Approximate values from a learned model for possibly hypothetical materials:

Crystal & Space group & System & Theory & Remark & Result \\
\hline
tetragonal La2O2Te (103) covered by rock-salt NbN (100) & - & - & ML-r2SCAN+rVV10 & this method failed a lab check & work of separation W_sep 1.1 J/m2 \\
AuI bilayer & - & - & ML-r2SCAN+rVV10 & this method failed a lab check & ideal work of separation 0.26 J/m2 \\
Li(110) on B-ended MgB2(10−14) (aluminium diboride structure) & - & - & ML-r2SCAN+rVV10 & this method failed a lab check & work of separation W_sep 1.9 J/m2 \\
Cd0.6875Zn0.3125Te–CdTe heterointerface grown on CdTe(110) & - & - & ML-HSE06 + spin-orbit coupling & this method failed a lab check & conduction band discontinuity ΔE_c (positive if higher in CdTe) 0.0 eV \\
Te in Cu at 550 K & - & - & ML-r2SCAN & - & grain-boundary segregation free energy ΔG_seg -0.9 eV \\
Gd3In5O12 & Ia-3d & - & ML-DD-r2SCANH with spin-orbit coupling & - & predicted E_gap 4.3 eV \\
ZnBe3Te4 & P-43m & Al on Zn's site, in the growth that favours it most & ML-r2SCAN with HSE06 band edges & further charges may be stable & formation energy with the Fermi level at midgap 0.5 eV \\
ordered ZnTe0.5S0.5 & P-4m2 & - & ML-HSE06 & - & optical dielectric constant 6.4 \\
In0.125Al0.6875Ga0.1875P0.625Sb0.375–ZnSe0.8125S0.1875 heterointerface grown on GaAs(001) & - & - & ML-HSE06 + spin-orbit coupling & this method failed a lab check & conduction band discontinuity ΔE_c (positive if higher in ZnS0.1875Se0.8125) -0.1 eV \\
ordered Bi2Te2.5S0.5(11-26) surface & R-3m & - & an ML model of the study of adsorption in HSE06+D4 (starting from r2SCAN+rVV10's structures) & - & S* adsorption energy ΔE_ads (hybrid DFT, HSE06+D4) 0.1 eV \\
Si–Sn0.03125Ge0.96875 heterointerface grown on GaP(110) & - & - & ML-HSE06 + spin-orbit coupling & this method failed a lab check & valence band discontinuity ΔE_v (positive if higher in Si) -1.1 eV \\
Pd3Sn on In2AsP(001) & - & - & ML-r2SCAN & - & interface energy E_int 0.5 J/m2 \\
amorphous P45As12Se19Te24 & - & - & ML-r2SCAN+rVV10 & a learned potential made the glass & volumetric mass density 4.2 g/cc \\
Fr2NaGaF6 & R-3m & - & ML-r2SCAN0 & - & formation energy from the elements -3.1 eV/atom \\
NaMg4V3O12 & I-42d & - & ML-r2SCAN & - & static k value 9 \\
Ga2GeSi2Te3(10-17) surface & R3m & - & ML-r2SCAN & - & surface energy per unit area 0.6 J/m2 \\
Ca3Sb6PdO20 & P1 & - & ML-r2SCAN+rVV10 & - & modulus of rigidity 67 GPa \\
Cmcm NiB(010) on C2/c Y2SiO5(10-1) & - & - & ML-r2SCAN+rVV10 with HSE06 band edges & this method failed a lab check & φ_Bn 2.8 eV \\
AgNb0.25Ta0.75O3–Pb0.5Sr0.5SnO3 heterointerface grown on KTa0.25Nb0.75O3(001) & - & - & an ML model of a dielectric-dependent hybrid + spin-orbit coupling & this method failed a lab check & valence band discontinuity ΔE_v (positive if higher in AgTa0.75Nb0.25O3) 0.0 eV \\
NaSbO3–AgSbO3 heterointerface grown on AgTa0.25Sb0.75O3(001) & - & - & an ML model of a dielectric-dependent hybrid + spin-orbit coupling & this method failed a lab check & conduction band discontinuity ΔE_c (positive if higher in AgSbO3) -1.0 eV \\
TaB2 on CdZnTe2(110) & - & - & ML-r2SCAN & - & interface energy E_int 1.3 J/m2 \\
non-crystalline Al2O3–CaO (68.1 mol% Al2O3, 31.9 mol% CaO) & - & - & ML-r2SCAN with HSE06's shift & a learned potential made the glass; this method failed a lab check & predicted Tauc optical gap 5.5 eV \\
CaSb2O6 & P-3 & - & ML-r2SCAN & - & compression modulus 106 GPa \\
MgCaIn4Sn2N8 & Pc & - & ML-r2SCANh & - & static k value 11 \\